Learned estimates of DFT results for real and hypothetical materials

When Co2PSe (P4/mmm) is calculated with ML-r2SCAN+rVV10, the shear modulus is 50 GPa. We ran ML-DFT-r2SCAN on Ag6Te2O7ClF3 (P3m1) and found that its shear modulus is 9.5 GPa.